Surrogate-model predictions

Task: estimate the surrogate r²SCAN+rVV10 result for Im-3m W(110) on Fm-3m Co2MnSi(110).
Answer: ideal work of separation 5.23 J/m^2

Task: estimate the surrogate r²SCAN+rVV10 result for the AgGaS<sub>2</sub>(110)/SmSI(0001) interface.
Answer: ideal work of separation 0.18 J/m^2

Q: What does surrogate r²SCAN+rVV10 give for the WSi<sub>2</sub>(001)/MnAl(001) interface?
A: The ideal work of separation is 3.99 J/m^2.

Q: What does surrogate r²SCAN+rVV10 give for the Co<sub>2</sub>MnAl(111)/TiSi<sub>2</sub>(001) [Fddd] interface?
A: The ideal work of separation is 4.33 J/m^2.